{"compound": "glassy (SnO2)0.636(Ga2O3)0.221(In2O3)0.078(SiO2)0.065", "method": "ML-r2SCAN+rVV10", "remark": "a learned potential made the glass", "Young's modulus (Y) [GPa]": 123}
{"compound": "Sc4Be3Pr6Si3O24", "space_group": "I-43d", "method": "ML-HSE06 hybrid DFT", "heat of formation [eV per atom]": -3.34}
{"compound": "Ta4Ni4Sn3Bi", "space_group": "R-3m", "method": "ML-r2SCAN meta-GGA", "bulk elastic modulus [GPa]": 135}
{"compound": "Zn0.125Mg0.875S0.6875Te0.3125–AlAsSb (Sb fraction 0.5625) heterointerface, pseudomorphic on In0.625Al0.375P(110)", "method": "ML-HSE06 with spin–orbit coupling", "remark": "this method failed a lab check", "valence band lineup (Zn0.125Mg0.875S0.6875Te0.3125 measured from AlAs0.4375Sb0.5625) [eV]": -1.45}
{"compound": "LuMgCuHgSe4", "space_group": "Pmc21", "method": "ML-HSE06 hybrid DFT", "high-frequency dielectric constant": 6.75}
{"compound": "ZnHgCuAgBr6", "space_group": "P21", "method": "ML-r2SCAN+rVV10", "elastic shear modulus [GPa]": 6.4}
{"compound": "KBa4(BO3)3", "space_group": "P4/m", "method": "ML-r2SCAN meta-GGA", "hole effective mass [m0]": 4.3}
{"compound": "AlSiCP", "space_group": "P3m1", "system": "H(i) center", "method": "an ML model of the study of a defect (r2SCAN+rVV10, against HSE06's band edges)", "remark": "further charges may be stable", "defect formation energy E_f (EF at midgap, most favorable chemical potentials) [eV]": 1.94}
{"compound": "Sr4Sb2O", "space_group": "I4/mmm", "system": "(001) surface", "method": "ML-r2SCAN+rVV10", "valence band maximum below the vacuum level [eV]": 3.51}
{"compound": "Rh7Pd3FeCr3Ca9", "space_group": "Amm2", "method": "ML-r2SCAN meta-GGA", "plasma frequency [eV]": 2.17}
{"compound": "film of Tm on ZnO(0001)", "method": "ML-r2SCAN with HSE06 band edges", "remark": "this method failed a lab check; 4f levels left out", "n-type SBH [eV]": 0.11}
{"compound": "amorphous Dy2O3 on monolayer WSe2", "method": "ML-r2SCAN with hybrid band edges", "remark": "a learned potential made the glass; this method failed a lab check; 4f levels left out", "electron injection barrier [eV]": 2.51}
{"compound": "film of TiAl3 on GaSb(110)", "method": "ML-r2SCAN with HSE06 band edges", "remark": "this method failed a lab check", "n-type SBH [eV]": 0.30}
{"compound": "PtZn2Al7Nb7O32", "space_group": "P-1", "method": "ML-r2SCAN meta-GGA", "isotopically pure average lattice thermal conductivity at 300 K (r2SCAN, BTE) [W/mK]": 5.5}
{"compound": "glassy (SiO2)0.589(MgO)0.3(Y2O3)0.111", "method": "ML-r2SCAN meta-GGA", "remark": "a learned potential made the glass", "estimated Eg (with band tails) [eV]": 4.54}
{"compound": "Ca2Ge(100) [Pnma] with a MoO2(001) [P42/mnm] overlayer", "method": "ML-r2SCAN+rVV10 with HSE06 band edges", "remark": "this method failed a lab check", "n-type SBH [eV]": 0.72}
{"compound": "Li3SbSe4", "space_group": "Pmn21", "method": "ML-r2SCAN meta-GGA", "bulk elastic modulus [GPa]": 25.3}
{"compound": "Mg on c-BN(110)", "method": "ML-r2SCAN with HSE06 band edges", "remark": "this method failed a lab check", "n-type SBH [eV]": 2.49}
{"compound": "glassy (PbO)0.422(Sc2O3)0.205(SnO2)0.373", "method": "ML-r2SCAN+rVV10", "remark": "a learned potential made the glass", "mass density ρm [g/cc]": 6.41}
{"compound": "Sc5RhZn2", "space_group": "R-3m", "method": "ML-r2SCAN meta-GGA", "bulk elastic modulus [GPa]": 81}
{"compound": "CoIn5Sr2Si5", "space_group": "I-4", "method": "ML-r2SCAN meta-GGA", "plasma frequency [eV]": 1.91}
{"compound": "amorphous Mo61La36Sr3 oxynitride with 56% N", "method": "ML-r2SCAN meta-GGA", "remark": "a learned potential made the glass", "static relative permittivity": 22.8}
{"compound": "YScO3–Ba0.5Sr0.5ZrO3 heterointerface, pseudomorphic on SrZrO3(001)", "method": "an ML model of a dielectric-dependent hybrid with spin–orbit coupling", "remark": "this method failed a lab check", "conduction band lineup (Ba0.5Sr0.5ZrO3 measured from YScO3) [eV]": -1.20}
{"compound": "C13H18FNO2S", "space_group": "P-1", "method": "ML-HSE06 hybrid DFT", "estimated bandgap energy [eV]": 5.11}